Surrogate-model predictions

According to ML-predicted HSE06 hybrid DFT, Fe on Al's site next to interstitial Li in wurtzite AlN [P63mc] has a complex binding energy ((Fe_Al–Li_i)• formed from Fe_Al× + Li_i•, isolated defects minus complex) of 0.14 eV. According to estimated HSE06 hybrid DFT, an As–Si defect pair (As_O–Si_i) in low quartz (O2Si) has a complex binding energy ((As_O–Si_i)′′ formed from As_O′ + Si_i′, isolated defects minus complex) of 0.35 eV. At the surrogate HSE06 hybrid DFT level, a Cl–Ga defect pair (Cl_O–Ga_Ge) in alpha-quartz GeO2 shows a complex binding energy ((Cl_O–Ga_Ge)• formed from Cl_O• + Ga_Ge×, isolated defects minus complex) of 0.83 eV. According to estimated HSE06 hybrid DFT, substitutional Ge neighboring a vanadium interstitial defect in Si has a complex binding energy (neutral defects, isolated defects minus complex) of 0.03 eV. According to surrogate HSE06 hybrid DFT, Ca on C's site next to interstitial Mn in 4H-SiC [P63mc] has a complex binding energy ((Ca_C–Mn_i)••• formed from Ca_C• + Mn_i••, isolated defects minus complex) of 1.19 eV. At the surrogate HSE06 hybrid DFT level, a vacancy of Zr next to interstitial F in monoclinic ZrO2 [P21/c] shows a complex binding energy (neutral defects, isolated defects minus complex) of 0.59 eV. According to ML-estimated HSE06 hybrid DFT, a Sr–Y defect pair (Sr_Al–Y_La) in rhombohedral perovskite AlLaO3 has a complex binding energy ((Sr_Al–Y_La)× formed from Sr_Al× + Y_La×, isolated defects minus complex) of 0.29 eV. At the ML-predicted HSE06 hybrid DFT level, a Li–W defect pair (Li_Mo–W_Mo) in 2H-MoS2 shows a complex binding energy (p-type limit, E_F = E_v, isolated defects minus complex) of 0.05 eV. According to estimated HSE06 hybrid DFT, Ta on Ga's site next to Zn on Ga's site in CuAu-I ordered InGaAs2 [P-4m2] (an ordered alloy) has a complex binding energy ((Ta_Ga–Zn_Ga)× formed from Ta_Ga• + Zn_Ga′, isolated defects minus complex) of 0.32 eV. According to ML-HSE06 hybrid DFT, N-site Cl neighboring a vanadium interstitial defect in BN [F-43m] has a complex binding energy ((Cl_N–vanadium_i)••• formed from Cl_N•• + vanadium_i•, isolated defects minus complex) of -1.28 eV. According to surrogate HSE06 hybrid DFT, a Co–H defect pair (Co_i–H_i) in AsGa has a complex binding energy (E_F = E_v + E_g/2, isolated defects minus complex) of 0.4 eV. At the ML-estimated HSE06 hybrid DFT level, an O vacancy defect neighboring a vanadium interstitial defect in cubic O3Sc2 shows a complex binding energy ((v_O–vanadium_i)•••• formed from v_O•• + vanadium_i••, isolated defects minus complex) of -0.73 eV.